Surrogate-model predictions for real and hypothetical materials (not calculations).

| formula | symmetry | theory | resistivity ρ at 300 K [uOhm cm] |
|---|---|---|---|
| Ca2Si4TeRh7 | No. 69 | ML-DFT (r2SCAN) | 30.4 |
| CuPt2P2 | I4/mmm | ML-DFT (r2SCAN) | 28.7 |
| Sc8C3O4N | No. 44 | ML-DFT (r2SCAN) | 15.5 |
| CuAg3 | No. 20 | ML-PBEsol+SOC | 3.14 |
| InCuY | No. 113 | ML-DFT (r2SCAN) | 36.3 |
| Al3Ni2Tb | No. 193 | ML-DFT-PBEsol | 17.7 |
| Ba30As3Pt8Rh7 | No. 15 | ML-PBEsol+SOC | 150 |
| Sc4Se3S | R-3m | ML-DFT (r2SCAN) | 67 |